Compound & Method & Remark & Hole barrier from the first layer into the second [eV] \\
\hline
In$_x$Ga$_{1-x}$P (x = 0.3125)/Hg$_{0.375}$Cd$_{0.625}$S$_{0.6875}$Te$_{0.3125}$ heterojunction on a (001) GaAs substrate & ML-HSE06+SOC & this method failed a lab check & -0.27 \\
InAs/InAs$_{0.0625}$P$_{0.4375}$Sb$_{0.5}$ heterojunction on a (001) InAs substrate & ML-HSE06+SOC & this method failed a lab check & -0.34 \\
Cd0.125Zn0.875O/Al0.4375Ga0.5625N on AlN(0001) & ML-HSE06+SOC & this method failed a lab check & 0.58 \\
Al$_x$Ga$_{1-x}$As (x = 0.5625)/In$_x$Ga$_{1-x}$P (x = 0.375) heterojunction on a (001) AlAs$_{0.8125}$P$_{0.1875}$ substrate & ML-HSE06+SOC & this method failed a lab check & 0.16 \\
Zn$_x$Cd$_{1-x}$Se (x = 0.5625)/In$_x$Al$_{1-x}$As (x = 0.4375) heterojunction on a (001) Zn$_{0.625}$Cd$_{0.375}$Se substrate & ML-HSE06+SOC & this method failed a lab check & -0.59 \\
Al$_x$Ga$_{1-x}$Sb (x = 0.375)/In$_{0.8125}$Al$_{0.1875}$As$_{0.75}$P$_{0.25}$ heterojunction on a (001) In$_{0.625}$Al$_{0.375}$As substrate & ML-HSE06+SOC & this method failed a lab check & 0.83 \\
Al0.6875Ga0.3125Sb/MgSe0.6875Te0.3125 on CdSe(001) & ML-HSE06+SOC & this method failed a lab check & 1.71 \\
Hg0.1875Cd0.8125S0.875Te0.125/GaAs0.4375Sb0.5625 on InAs0.375P0.625(001) & ML-HSE06+SOC & this method failed a lab check & -1.24 \\